Properties predicted by machine learning for possibly hypothetical materials.

With ML-r2SCAN, we obtain for Zn₄Pt₄Y₃(123) surface (space group #71) a r²SCAN adsorption energy of C of 3.03 eV.
Calculations on Ce₄GeN₃(111) surface (space group #221) with ML-RPBE yield a CO adsorption energy using the revised PBE functional of Hammer, Hansen and Nørskov of -1.43 eV.
Calculations on the (001) surface of IrS (space group C2/m) with an ML model of the study of adsorption in HSE06 (starting from r2SCAN's structures) yield a H adsorption energy (HSE06) of -0.34 eV.
With an ML model of the study of adsorption in HSE06 (starting from r2SCAN+rVV10's structures), we obtain for TlCdEu₂(111) surface (space group #225) a S adsorption energy (HSE06) of -2.57 eV.
With ML-RPBE, we obtain for AlAuRh₆(010) surface (space group #63) a hydrogen adsorption energy calculated with the RPBE functional of -0.18 eV.
Calculations on the (010) surface of KICl2 (space group P21/c) with an ML model of the study of adsorption in HSE06+D4 (starting from r2SCAN+rVV10's structures) yield a HSE06-D4 adsorption energy of CO of -0.22 eV.
With ML-RPBE, we obtain for Ag₃Ni₂V₅Ge₂(310) surface (space group #12) a nitrogen adsorption energy calculated with the RPBE functional of -1.45 eV.
With ML-RPBE, we obtain for PtRe₂(010) surface (space group #62) a nitrogen adsorption energy calculated with the RPBE functional of -0.86 eV.
Calculations on Ni₈Co₃In₃La₇(121) surface (space group #25) with an ML model of the study of adsorption in HSE06+D4 (starting from r2SCAN's structures) yield a HSE06-D4 Ead of H of -0.98 eV.
Calculations on V₃GaO₉(100) surface (space group #15) with ML-RPBE yield a sulfur adsorption energy calculated with the RPBE functional of 0.93 eV.
With ML-RPBE, we obtain for Tc₃Sr₃Ge₂Sb₄(001) surface (space group #2) an OH adsorption energy using the revised PBE functional of Hammer, Hansen and Nørskov of -0.67 eV.
Calculations on the (10-11) surface of WP (space group P-6m2) with ML-RPBE yield an OH adsorption energy using the revised PBE functional of Hammer, Hansen and Nørskov of -0.92 eV.
Calculations on Cr₂Ta₁₂SrGe₅(101̄) surface (space group #12) with ML-r2SCAN yield a r²SCAN adsorption energy of H of -1.09 eV.
With ML-RPBE, we obtain for K₃Ta₃O₁₂B₂(101̄0) surface (space group #189) a hydrogen adsorption energy calculated with the RPBE functional of -0.06 eV.
Calculations on LiTiTlTe₆Mo₃(001) surface (space group #129) with ML-r2SCAN yield an E_ads of H₂O (r2SCAN) of -0.45 eV.
With an ML model of the study of adsorption in HSE06 (starting from r2SCAN's structures), we obtain for Ag₃Sc₅Eu₃Ge₃C(112̄0) surface (space group #146) an OH adsorption energy (HSE06) of -2.34 eV.
Calculations on Bi₄Hg₄Pt₅(0001) surface (space group #166) with an ML model of the study of adsorption in HSE06 (starting from r2SCAN's structures) yield a CO adsorption energy (HSE06) of -0.41 eV.
Calculations on the (20-1) surface of Sr3NiAs3 (space group C2/m) with ML-r2SCAN yield a r²SCAN adsorption energy of F of -2.22 eV.
With an ML model of the study of adsorption in HSE06+D4 (starting from r2SCAN's structures), we obtain for GaBiTe(011̄3) surface (space group #164) a HSE06-D4 adsorption energy of CO of -0.32 eV.
Calculations on zirconium(0001) surface (space group #194) with ML-RPBE yield a hydrogen adsorption energy calculated with the RPBE functional of -0.97 eV.
Calculations on W₄InMg₂CsO₁₆(111̄) surface (space group #13) with an ML model of the study of adsorption in HSE06 (starting from r2SCAN's structures) yield a CO adsorption energy (HSE06) of -0.40 eV.
Calculations on PbInPdRhBa(112) surface (space group #129) with ML-RPBE yield a CO adsorption energy using the revised PBE functional of Hammer, Hansen and Nørskov of -1.78 eV.
With ML-r2SCAN, we obtain for the (10-11) surface of Sc4Ir2Ag (space group R-3m) an E_ads of CO (r2SCAN) of -2.35 eV.
Calculations on Ir₃W₄(101̄2) surface (space group #164) with ML-RPBE yield a carbon adsorption energy calculated with the RPBE functional of 1.17 eV.
Calculations on Pt₂MgP(100) surface (space group #62) with ML-r2SCAN yield a r²SCAN adsorption energy of H of -0.36 eV.
Calculations on CoScC₂(001) surface (space group #129) with an ML model of the study of adsorption in HSE06+D4 (starting from r2SCAN's structures) yield a HSE06-D4 adsorption energy of CO of -1.32 eV.
With ML-r2SCAN, we obtain for the (110) surface of BaSr14Mg (space group Amm2) an E_ads of CO (r2SCAN) of -1.61 eV.
Calculations on GaNb₃C(130) surface (space group #63) with ML-r2SCAN yield an E_ads of OOH (r2SCAN) of 1.73 eV.
With ML-RPBE, we obtain for Mo₇MnO₁₆(201) surface (space group #10) a COOH adsorption energy using the revised PBE functional of Hammer, Hansen and Nørskov of -0.64 eV.
Calculations on IrPdO₄(010) surface (space group #65) with ML-r2SCAN yield an E_ads of CH₃ (r2SCAN) of -0.41 eV.
With an ML model of the study of adsorption in HSE06 (starting from r2SCAN's structures), we obtain for dimanganese phosphide(110) surface (space group #225) a F adsorption energy (HSE06) of -1.33 eV.
Calculations on Cr₂HoB₆(001) surface (space group #71) with ML-r2SCAN yield a r²SCAN adsorption energy of H of -1.09 eV.